# Values estimated by a neural network for known or invented materials (not calculations)

Calculations on a-HfOxNy (N/(N+O) = 0.73) with ML-r2SCAN with HSE06's shift (remark: a learned potential made the glass; this method failed a lab check) yield a predicted band gap energy by the Tauc method of 2.9 eV. With ML-r2SCAN with HSE06's shift, we obtain for a-Si0.81Al0.19OxNy (N/(N+O) = 0.23) (remark: a learned potential made the glass; this method failed a lab check) a predicted band gap energy by the Tauc method of 5.8 eV. With ML-r2SCAN with HSE06's shift, we obtain for amorphous Si60Eu40 oxynitride with 13% N (remark: a learned potential made the glass; this method failed a lab check) a predicted band gap energy by the Tauc method of 4.5 eV. With ML-r2SCAN with HSE06's shift, we obtain for a-S43Sb19Te20Zn18 (remark: a learned potential made the glass; this method failed a lab check) a predicted band gap energy by the Tauc method of 1.2 eV. With ML-r2SCAN with HSE06's shift, we obtain for a-Ge18Se56Si21Te5 (remark: a learned potential made the glass; this method failed a lab check) a predicted band gap energy by the Tauc method of 1.7 eV. Calculations on a-Zr0.83Bi0.17O1.915 with ML-r2SCAN with HSE06's shift (remark: a learned potential made the glass; this method failed a lab check) yield a predicted band gap energy by the Tauc method of 4.3 eV. Calculations on a-SrO-Al2O3-HfO2 (32.5 mol% HfO2 and 20.5 mol% Al2O3, balance SrO) with ML-r2SCAN with HSE06's shift (remark: a learned potential made the glass; this method failed a lab check) yield a predicted band gap energy by the Tauc method of 5.4 eV. Calculations on a-Al2O3-P2O5 (44 mol% P2O5, balance Al2O3) with ML-r2SCAN with HSE06's shift (remark: a learned potential made the glass; this method failed a lab check) yield a predicted band gap energy by the Tauc method of 6.9 eV. Calculations on amorphous Al74Ta26 oxynitride with 16% N with ML-r2SCAN with HSE06's shift (remark: a learned potential made the glass; this method failed a lab check) yield a predicted band gap energy by the Tauc method of 4.3 eV. Calculations on amorphous Ti57Bi37Si6 oxide with ML-r2SCAN with HSE06's shift (remark: a learned potential made the glass; this method failed a lab check) yield a predicted band gap energy by the Tauc method of 3.7 eV. Calculations on a-Si0.64Ca0.36OxNy (N/(N+O) = 0.4) with ML-r2SCAN with HSE06's shift (remark: a learned potential made the glass; this method failed a lab check) yield a predicted band gap energy by the Tauc method of 5.2 eV. Calculations on a-Nb2O5-Ta2O5-SiO2 (34.7 mol% SiO2 and 19.8 mol% Ta2O5, balance Nb2O5) with ML-r2SCAN with HSE06's shift (remark: a learned potential made the glass; this method failed a lab check) yield a predicted band gap energy by the Tauc method of 4.3 eV. With ML-r2SCAN with HSE06's shift, we obtain for a-TeO2-Al2O3-PbO-La2O3 (13 mol% Al2O3, 11.8 mol% PbO and 5.3 mol% La2O3, balance TeO2) (remark: a learned potential made the glass; this method failed a lab check) a predicted band gap energy by the Tauc method of 3.8 eV. With ML-r2SCAN with HSE06's shift, we obtain for a-Ta2O5-ZrO2-Al2O3-SiO2 (23.9 mol% Ta2O5, 21 mol% Al2O3 and 11.6 mol% SiO2, balance ZrO2) (remark: a learned potential made the glass; this method failed a lab check) a predicted band gap energy by the Tauc method of 5.0 eV. With ML-r2SCAN with HSE06's shift, we obtain for amorphous Co33La30Te19Ge18 oxide (remark: a learned potential made the glass; this method failed a lab check) a predicted band gap energy by the Tauc method of 4.1 eV. Calculations on amorphous Sn8Si83Se9 with ML-r2SCAN with HSE06's shift (remark: a learned potential made the glass; this method failed a lab check) yield a predicted band gap energy by the Tauc method of 1.1 eV. With ML-r2SCAN with HSE06's shift, we obtain for amorphous Lu58Al22La20 oxide (remark: a learned potential made the glass; this method failed a lab check) a predicted band gap energy by the Tauc method of 5.3 eV. Calculations on a-Mg0.58Si0.35B0.07OxNy (N/(N+O) = 0.3) with ML-r2SCAN with HSE06's shift (remark: a learned potential made the glass; this method failed a lab check) yield a predicted band gap energy by the Tauc method of 4.7 eV. With ML-r2SCAN with HSE06's shift, we obtain for amorphous P39B31Y30 oxide (remark: a learned potential made the glass; this method failed a lab check) a predicted band gap energy by the Tauc method of 7.0 eV. Calculations on a-As42Ge21S37 with ML-r2SCAN with HSE06's shift (remark: a learned potential made the glass; this method failed a lab check) yield a predicted band gap energy by the Tauc method of 1.3 eV. With ML-r2SCAN with HSE06's shift, we obtain for amorphous In47Te53 (remark: a learned potential made the glass; this method failed a lab check) a predicted band gap energy by the Tauc method of 0.8 eV. With ML-r2SCAN with HSE06's shift, we obtain for a-In23Se42Ta35 (remark: a learned potential made the glass; this method failed a lab check) a predicted band gap energy by the Tauc method of 1.7 eV. Calculations on amorphous La37Zr32Hf31 oxynitride with 42% N with ML-r2SCAN with HSE06's shift (remark: a learned potential made the glass; this method failed a lab check) yield a predicted band gap energy by the Tauc method of 3.2 eV. Calculations on a-HfO2-P2O5-SiO2 (25.9 mol% SiO2 and 17.6 mol% P2O5, balance HfO2) with ML-r2SCAN with HSE06's shift (remark: a learned potential made the glass; this method failed a lab check) yield a predicted band gap energy by the Tauc method of 6.1 eV.